Estimates, from a fitted model

compound | ML-estimated Debye characteristic temperature [K]
MnGe2 | 390
europium hafnium selenide (EuHfSe) (P213) | 212
TiPd2Bi | 169
Sb3Pd | 210
chromium palladium carbide (Cr6Pd6C) | 334
In-Ni-Sn compound InNi2Sn | 273
manganese rhodium cobalt boride (Mn2.66Rh4.95Co0.05B2) | 358
Mo5P0.42B2.58 | 529
Al0.2PW0.8 (Pnma) | 447
Nb-Ni-Pb compound NbNi2Pb | 173
TlZn1.8Cd0.2S2 | 202
Fe2SiO5 | 602
Pd-Rh compound Pd0.28Rh0.72 (Fm-3m) | 439
zirconium manganese nitride (Zr2MnN) (P21/m) | 402
Yb-Ce-Cu compound YbCeCu4 (F-43m) | 207
ytterbium gadolinium rhodium arsenide (Yb0.4Gd0.6Rh1.86As2) | 271